Estimated by a model fitted to DFT

zinc-blende SiGe, single C interstitial next to the Cr interstitial, an ordered alloy by ML-estimated HSE06 → binding energy evaluated at the conduction band's bottom 1.66 eV
anatase (TiO2), C on the O site next to Ga in place of one Ti atom by surrogate HSE06 → binding energy with pair and constituents neutral 3.31 eV
β-Si3N4, complex of a Te atom occupying a N site and a Ti atom occupying a Si site by ML-estimated HSE06 → binding energy of the -3 complex 0.4 eV
bixbyite Y2O3, Zr on the Y sublattice adjacent to Cu occupying one Y site by ML-HSE06 → binding energy, neutral complex from neutral partners 4.24 eV
HfZrO4 (Pc), Li substituting for Hf next to Zn replacing a Zr atom, an ordered alloy by ML-predicted HSE06 → reaction energy gain for Li_Hf(+1) + Zn_Zr(0) → Li_Hf–Zn_Zr(+1) 1.41 eV
β-Ga2O3 (C2/m), Li interstitial next to a Li atom at an interstitial site by ML-HSE06 → binding energy (positive if they attract) (between neutral defects) -0.19 eV
ZrSiO4 (I41/amd), first-neighbour pair formed by Sr occupying one Si site and one Sc atom in place of a host Zr atom by surrogate HSE06 → binding energy of the complex formed via Sc_Zr(-1) + Sr_Si(+2) → Sc_Zr–Sr_Si(+1) 1.1 eV
cubic diamond (carbon), complex formed by interstitial vanadium and substitutional silicon by ML-HSE06 → Eb for Si_C (q = 0) + vanadium_i (q = 0) → (Si_C-vanadium_i) (q = 0) (> 0 is attractive) 0.7 eV
diamond-cubic Ge (Fd-3m), Zn substituting for Ge adjacent to an interstitial O atom by surrogate HSE06 → binding energy evaluated at the conduction band's bottom 0.03 eV
α-Al2O3, In_Al-Sn_Al pair by ML-predicted HSE06 → binding energy for all-neutral constituents 0.08 eV
monoclinic ZrO2, nearest-neighbor pair of a La_Zr substitution and substitutional cadmium on the zirconium sublattice by surrogate HSE06 → binding energy associated with Cd_Zr(-2) + La_Zr(-1) → Cd_Zr–La_Zr(-3) -0.15 eV
c-Si, Cl_i-F_i pair by surrogate HSE06 → neutral-state association energy 1.94 eV
InGaZnO4 (P2/m), Ge substituting for In next to Ta in place of one In atom, an ordered alloy by ML-predicted HSE06 → binding energy for E_F pinned at mid-gap -0.46 eV
4H-SiC, O on Si's site next to Zn on C's site by estimated HSE06 → binding energy (positive if they attract) (O_Si(+1) + Zn_C(0) → O_Si–Zn_C(+1)) 3.39 eV
monoclinic HfO2 (P21/c), one Li atom in place of a host Hf atom and Fe on the Hf sublattice on neighbouring sites by ML-HSE06 → association energy for Fe_Hf(-2) + Li_Hf(-3) → Fe_Hf–Li_Hf(-5) -1.14 eV
wurtzite AlN, Ga on N's site next to interstitial Na by estimated HSE06 → binding energy for Ga_N(-2) + Na_i(+1) → Ga_N–Na_i(-1) 1.66 eV
alpha-quartz GeO2 (P3121), single Ti atom replacing Ge next to a single Na interstitial by surrogate HSE06 → binding energy for E_F pinned at the conduction band's bottom 0.53 eV
periclase (MgO), substitutional scandium on the magnesium sublattice paired with interstitial cobalt by surrogate HSE06 → binding energy (attraction positive) for Sc_Mg(+1) + Co_i(+1) → Sc_Mg–Co_i(+2) -0.41 eV
h-BN (P63/mmc), C substituting for N as a nearest neighbour of Sn occupying one B site by surrogate HSE06 → neutral complex dissociation energy 3.49 eV
α-SnO (P4/nmm), Ta_Sn-Zn_Sn pair by ML-estimated HSE06 → binding energy (positive if they attract) (Ta_Sn(+1) + Zn_Sn(-1) → Ta_Sn–Zn_Sn(0)) 0.42 eV
zinc-blende GaAs, complex of Si at a Ga site and a Ni_i interstitial by ML-estimated HSE06 → binding energy (positive if they attract) (Si_Ga(+1) + Ni_i(0) → Si_Ga–Ni_i(+1)) 0.1 eV
2H-MoS2, single Cu interstitial adjacent to Ti at a site normally held by Mo by ML-estimated HSE06 → binding energy (positive if they attract) (Ti_Mo(-2) + Cu_i(+1) → Ti_Mo–Cu_i(-1)) 1.11 eV
bixbyite In2O3, Nb_In-Sr_In pair by ML-estimated HSE06 → binding energy in the neutral charge state 3 eV
zinc-blende CdTe, H at an interstitial site as a nearest neighbour of the C_i defect by ML-predicted HSE06 → binding energy with the Fermi level at the valence band's top -0.01 eV